compound  method  remark  index of refraction (n) for 633 nm light
amorphous Zr73Al10Hf10Ti7 oxide  ML-r2SCAN with HSE06's shift  a learned potential made the glass; this method failed a lab check  2.160
(MgO)₀.₆₆₇(SiO₂)₀.₂₇₅(Y₂O₃)₀.₀₅₈ glass  ML-r2SCAN with HSE06's shift  a learned potential made the glass; this method failed a lab check  1.689
Hf₀.₈₂Si₀.₁₈O₀.₈N₀.₈ glass  ML-r2SCAN with HSE06's shift  a learned potential made the glass; this method failed a lab check  2.366
(SiO₂)₀.₈₁₇(Ta₂O₅)₀.₁₈₃ glass  ML-r2SCAN with HSE06's shift  a learned potential made the glass; this method failed a lab check  1.651
Mg₀.₅Y₀.₄₃Al₀.₀₇O₀.₉₂₅N₀.₂₁₇ glass  ML-r2SCAN with HSE06's shift  a learned potential made the glass; this method failed a lab check  1.985
Si₀.₆₅B₀.₂₅Mg₀.₁O₀.₃₈N₀.₉₃ glass  ML-r2SCAN with HSE06's shift  a learned potential made the glass; this method failed a lab check  1.867
(B₂O₃)₀.₂₈₄(SiO₂)₀.₃₁₂(Al₂O₃)₀.₁₃₅(GeO₂)₀.₂₇ glass  ML-r2SCAN with HSE06's shift  a learned potential made the glass; this method failed a lab check  1.522
(K₂O)₀.₄₁₃(SiO₂)₀.₅₅₁(P₂O₅)₀.₀₃₆ glass  ML-r2SCAN with HSE06's shift  a learned potential made the glass; this method failed a lab check  1.524
(In₂O₃)₀.₈₆₉(SrO)₀.₁₃₁ glass  ML-r2SCAN with HSE06's shift  a learned potential made the glass; this method failed a lab check  2.137
(Al₂O₃)₀.₂₅₄(B₂O₃)₀.₂₃₉(BaO)₀.₃₅₈(SiO₂)₀.₁₄₉ glass  ML-r2SCAN with HSE06's shift  a learned potential made the glass; this method failed a lab check  1.616
amorphous S32Cl26Ge21Ga21 oxide  ML-r2SCAN with HSE06's shift  a learned potential made the glass; this method failed a lab check  1.637
Si₀.₆₅Ca₀.₃₅O₀.₆₉₂N₀.₆₃₉ glass  ML-r2SCAN with HSE06's shift  a learned potential made the glass; this method failed a lab check  1.824
amorphous Si30Nb28Fe27Hf15 oxide  ML-r2SCAN with HSE06's shift  a learned potential made the glass; this method failed a lab check  1.910
amorphous Ta62Pb27Bi11 oxide  ML-r2SCAN with HSE06's shift  a learned potential made the glass; this method failed a lab check  2.176
(SnO₂)₀.₈₇(MgO)₀.₁₃ glass  ML-r2SCAN with HSE06's shift  a learned potential made the glass; this method failed a lab check  2.044
(HfO₂)₀.₅₈₆(SiO₂)₀.₃₀₉(Ta₂O₅)₀.₁₀₅ glass  ML-r2SCAN with HSE06's shift  a learned potential made the glass; this method failed a lab check  1.915
amorphous Pd80Y20 oxide  ML-r2SCAN with HSE06's shift  a learned potential made the glass; this method failed a lab check  2.224
amorphous Al83Mo17 oxide  ML-r2SCAN with HSE06's shift  a learned potential made the glass; this method failed a lab check  1.801
(GeO₂)₀.₄₅₅(Ta₂O₅)₀.₁₉₈(TiO₂)₀.₂₉₉(WO₃)₀.₀₄₈ glass  ML-r2SCAN with HSE06's shift  a learned potential made the glass; this method failed a lab check  1.966
amorphous Co55La25Si15Ca5 oxide  ML-r2SCAN with HSE06's shift  a learned potential made the glass; this method failed a lab check  1.970
(Lu₂O₃)₀.₈₆(Al₂O₃)₀.₁₄ glass  ML-r2SCAN with HSE06's shift  a learned potential made the glass; this method failed a lab check  1.951
(Al₂O₃)₀.₆₄₉(HfO₂)₀.₂₄₆(La₂O₃)₀.₁₀₅ glass  ML-r2SCAN with HSE06's shift  a learned potential made the glass; this method failed a lab check  1.795
amorphous Y43Nb40Ta17 oxide  ML-r2SCAN with HSE06's shift  a learned potential made the glass; this method failed a lab check  2.102
amorphous Si36Sr31Al16Ti17 oxide  ML-r2SCAN with HSE06's shift  a learned potential made the glass; this method failed a lab check  1.713
(La₂O₃)₀.₂₉₉(HfO₂)₀.₄₁₆(TiO₂)₀.₂₈₆ glass  ML-r2SCAN with HSE06's shift  a learned potential made the glass; this method failed a lab check  2.105
(HfO₂)₀.₆₇₅(Al₂O₃)₀.₂₉₁(Nb₂O₅)₀.₀₃₃ glass  ML-r2SCAN with HSE06's shift  a learned potential made the glass; this method failed a lab check  1.957
Zr₀.₅₅Mg₀.₄₅O₀.₄₇₇N₀.₇₁₅ glass  ML-r2SCAN with HSE06's shift  a learned potential made the glass; this method failed a lab check  2.423
glassy GaInMgOx (Ga:In:Mg = 84:8:8)  ML-r2SCAN with HSE06's shift  a learned potential made the glass; this method failed a lab check  1.892
(SiO₂)₀.₄₁₃(SrO)₀.₃₃₅(Al₂O₃)₀.₁₁₇(ZrO₂)₀.₁₃₄ glass  ML-r2SCAN with HSE06's shift  a learned potential made the glass; this method failed a lab check  1.677
Al₀.₆₁Bi₀.₃₄Na₀.₀₅O₀.₈₃₄N₀.₄₁₁ glass  ML-r2SCAN with HSE06's shift  a learned potential made the glass; this method failed a lab check  2.170
amorphous Si46Ge45Fe9 oxide  ML-r2SCAN with HSE06's shift  a learned potential made the glass; this method failed a lab check  1.574
Mg₁₁B₈C₆₉H₁₂ glass (ρ = 2.181 g/cm³)  ML-r2SCAN with HSE06's shift  a learned potential made the glass; this method failed a lab check  2.67